## Mg2PbAs2 in Pnma
ML-r²SCAN+rVV10 results
isotropic average of the lattice thermal conductivity tensor at 300 K without isotopic disorder (phonon Boltzmann equation, r2SCAN meta-GGA): 1.3 W/m-K